Estimated by a model fitted to DFT

formula	functional	remark	work of interfacial separation [J m⁻²]
tetragonal Cu2ZnGeSe4 (001) covered by tetragonal Cu2ZnSnSe4 (001)	ML-estimated r²SCAN+rVV10	-	0.98
orthorhombic Ag2BaSnSe4 (001) covered by orthorhombic Pt3Ge2 (101)	ML-estimated r²SCAN+rVV10	this method failed a lab check: work of separation	0.84
Pnnm In4Se3(100) on Amm2 BaTiO3(100)	ML-estimated r²SCAN+rVV10	-	0.74
P63/mmc La(0001) on Im-3m W(100)	ML-estimated r²SCAN+rVV10	-	3.48
rhombohedral CdCl2 (0001) covered by cubic ScS (100)	ML-estimated r²SCAN+rVV10	this method failed a lab check: work of separation	0.37
rhombohedral BiAlO3 (11-20) covered by cubic SiGe (110)	ML-estimated r²SCAN+rVV10	-	2.35
tetragonal BaCu2O2 (001) covered by tetragonal ZnGeAs2 (100)	ML-estimated r²SCAN+rVV10	-	1.46
tetragonal Ti2N (111) covered by rhombohedral HgIn (01-12)	ML-estimated r²SCAN+rVV10	-	2.41
tetragonal CuAl2 (110) covered by tetragonal SrNb4O6 (001)	ML-estimated r²SCAN+rVV10	-	1.53
tetragonal MgF2 (110) covered by hexagonal MgB2 (10-10)	ML-estimated r²SCAN+rVV10	this method failed a lab check: work of separation	0.86
hexagonal Pd2Si (10-10) covered by tetragonal NbTe4 (111)	ML-estimated r²SCAN+rVV10	-	1.59
rhombohedral RbErS2 (10-14) covered by α-BiTaO4 (010)	ML-estimated r²SCAN+rVV10	-	0.48